Estimated by a model fitted to DFT

Task: estimate the surrogate HSE06 result for Be on C's site next to interstitial O in 4H-SiC [P63mc].
Answer: binding energy (positive if they attract) (Be_C(-2) + O_i(0) → Be_C–O_i(-2)) 0.74 eV

Q: What does estimated HSE06 give for the complex formed by Al substituting for Hf and the Li interstitial in ferroelectric orthorhombic hafnium(IV) oxide?
A: The binding energy (positive if they attract) (Al_Hf(0) + Li_i(+1) → Al_Hf–Li_i(+1)) is 0.6 eV.